{"compound": "orthorhombic K4Mg2GeSn", "space_group": "No. 38", "method": "ML-r²SCAN", "effective mass of electrons [mₑ]": 0.274}
{"compound": "BaScF5", "space_group": "C2/c", "system": "O on F's site", "method": "ML-r²SCAN with HSE06 band edges", "remark": "further charges may be stable", "ε(0/−1) − E_v [eV]": 3.75}
{"compound": "amorphous Ta14.2Zr8.7Hf4.6Si3.4O69", "method": "ML-r²SCAN with HSE06's shift", "remark": "a learned potential made the glass; this method failed a lab check", "predicted Tauc bandgap E_g [eV]": 4.88}
{"compound": "WIr3/H-terminated diamond(001) interface", "method": "ML-r²SCAN with HSE06 band edges", "remark": "this method failed a lab check", "electron Schottky barrier [eV]": 4.85}
{"compound": "monoclinic KTl7Te4I21Cl3", "space_group": "No. 14", "method": "ML-r²SCAN+rVV10", "bulk modulus K [GPa]": 14.0}
{"compound": "tetragonal Ta2Pt9In", "space_group": "No. 123", "method": "ML-r²SCAN", "Drude plasma energy ħΩ_p [eV]": 2.31}
{"compound": "fcc Al(111)/SnSe(100) (Pnma) contact", "method": "ML-r²SCAN+rVV10 with HSE06 band edges", "remark": "this method failed a lab check", "electron Schottky barrier [eV]": 0.35}
{"compound": "La0.5Bi0.5Al0.25Sc0.75O3/SrZr0.25Ti0.75O3 on NdScO3(001)", "method": "an ML model of a dielectric-dependent hybrid + spin-orbit coupling", "remark": "this method failed a lab check", "VBM of La0.5Bi0.5Al0.25Sc0.75O3 relative to SrZr0.25Ti0.75O3 [eV]": 0.67}